Predictions of a model fitted to DFT for materials that may not exist

## Se43Ge32Al11Sb9Te5 glass
ML-DFT-HSE06 results
remark: a learned potential made the glass
predicted band gap (tail states excluded): 1.85 eV

## Al0.9375In0.0625P–GaP heterointerface on a (001) In0.375Ga0.625P substrate
ML-HSE06+SOC results
remark: this method failed a lab check
barrier height for holes going from In0.0625Al0.9375P to GaP: -0.58 eV